Estimated by a model fitted to DFT

formula  case  functional  Eb (positive = bound) for F_i′ + vanadium_i× → (F_i–vanadium_i)′ [eV]
sinoite (Si2N2O)  interstitial F adjacent to interstitial vanadium  ML-predicted HSE06  1.26